Estimates for ideal, clean interfaces

| formula | method | remark | work of separation [J/m²] |
|---|---|---|---|
| TiSe2 (0001)/Na3OCl (100) junction | estimated r2SCAN+rVV10 | this method failed a lab check: work of separation | 0.51 |
| ZrIr3 (100)/Ta2GaC (0001) junction | estimated r2SCAN+rVV10 | - | 6.92 |
| interface between Pd (001) and SnO2-terminated BaSnO3 (001) (cubic perovskite structure) | estimated r2SCAN+rVV10 | this method failed a lab check: a work of adhesion's change between two substrates | 1.88 |
| ScSi (010)/Cr3C2 (100) junction | estimated r2SCAN+rVV10 | - | 3.64 |
| Pnnm NiSb2(010) on Fm-3m LiI(100) | estimated r2SCAN+rVV10 | this method failed a lab check: work of separation | 0.24 |
| I4/mmm VNi3(112) on Pnma MoO3(100) | estimated r2SCAN+rVV10 | this method failed a lab check: work of separation | 1.86 |
| BaNb7O9 (001)/LaSeF (10-14) junction | estimated r2SCAN+rVV10 | this method failed a lab check: work of separation | 1.04 |
| ScAl3N4 (010) [wurtzite (11-20)]/Sr3V2O8 (0001) junction | estimated r2SCAN+rVV10 | - | 1.22 |
| DyH2 (110)/Ba2NF (10-14) junction | estimated r2SCAN+rVV10 | this method failed a lab check: work of separation | 0.81 |
| I4/mmm NbGa3(112) on C2/m Hf2Te(001) | estimated r2SCAN+rVV10 | - | 1.7 |
| ThN (100)/Ta3B2 (100) junction | estimated r2SCAN+rVV10 | - | 2.37 |
| Ta3B2 (111)/PtTe2 (0001) junction | estimated r2SCAN+rVV10 | - | 2.13 |
| Nd2O3 (0001)/BaS (100) junction | estimated r2SCAN+rVV10 | - | 0.6 |
| interface between Ca (111) and B-terminated MgB2 (0001) (aluminium diboride structure) | estimated r2SCAN+rVV10 | this method has passed no lab check, and failed one on pairs that react | 3.53 |
| interface between RuAl (110) and Ti2N (110) (anti-rutile structure) | estimated r2SCAN+rVV10 | this method has passed no lab check, and failed one on pairs that react | 3.63 |
| Ta2Se3 (10-1)/TiTe2 (0001) junction | estimated r2SCAN+rVV10 | - | 0.32 |